Output of a DFT surrogate for possibly hypothetical materials (not calculations):

compound, symmetry, case, theory, remark, result
CoSn3F3, Im-3, -, ML-hybrid DFT (HSE06), -, predicted VBM–CBM gap 1.69 eV
C10H4I2, P21/c, -, ML-r²SCAN+rVV10, -, hole eff. mass 3.5 m₀
Ta2O5, Cm, "titanium replacing tantalum, in the growth limit that most favours this defect", ML-r²SCAN with HSE06 band edges, further charges may be stable, E_form (EF at midgap) 0.50 eV
Ba3Pt2In3, P4bm, -, ML-DFT (r2SCAN), -, resistivity ρ at 300 K 83 μΩ cm
"amorphous gallium-silicon-antimony (7 at.% Ga, 61 at.% Si and 32 at.% Sb)", -, -, ML-r²SCAN+D3, a learned potential made the glass, energy of formation per atom -0.17 eV/atom
SrCdOSe, P6_3mc, -, ML-r²SCAN+rVV10, -, hole eff. mass 1.06 m₀
CdZnGaAsS2, P3m1, -, ML-G0W0 with spin-orbit coupling, -, predicted VBM–CBM gap 1.67 eV
Gd2HIBr4, P2_1, -, ML-r²SCAN+rVV10, -, bulk modulus 18.0 GPa